Rough figures, taken from calculations and perturbed at random.

The approximate r2SCAN number for the work of adhesion W_ad for rigid separation of the amorphous Al2O3–largely disordered Zr3Rh interface, interfacial oxygen 2 nm⁻² (remark: a learned potential made the glass) is about 3.33 J/m2.
For the B_Ge–B_Si center in zinc-blende SiGe (F-43m, an ordered alloy) (remark: B_Si(-1) can rearrange into a lower defect), we find the approximate HSE06 association energy for E_F at midgap (positive if bound) to be about -1.04 eV.
The table lists the approximate r²SCAN+rVV10 with HSE06 band edges CBO (Mg2Ge relative to ScPdSb) for cubic Mg2Ge(110) grown on cubic ScPdSb(110) as -0.84 eV.
For a system consisting of the Si_Hf–V_O center in monoclinic hafnium dioxide (P21/c), the approximate HSE06 E_c − ε(2+/0) is about 1.6 eV.
Density functional theory with approximate r²SCAN with HSE06 band edges puts the Schottky barrier height for holes for Hf5Sn3/GaN(000-1) (remark: this method failed its lab check) at about 1.15 eV.
Estimated VBO (CdS0.5625Te0.4375 relative to ZnTe) for the CdS1−xTex (x = 0.4375)/ZnTe interface (substrate: GaSb(001)) (approximate HSE06+SOC): -0.6 eV.
Next is a Σ9(114) tungsten grain boundary with silicon in interstice 1 and carbon in interstice 3, where approximate r²SCAN (Ansatz, on a learned potential's structure, coarse mesh) puts the segregation energy normalised per defect at about -1.2 eV.
Property: ε(+/-) − E_v; system: the Mg_Ti–Nb_Ti center in antiferrodistortive strontium titanium oxide (remark: sensitive to the host's soft mode; the perfect host can distort, which the reference lacks; the host may rearrange around Mg_Ti–Nb_Ti(+1)); approximate HSE06 value: 0.71 eV.
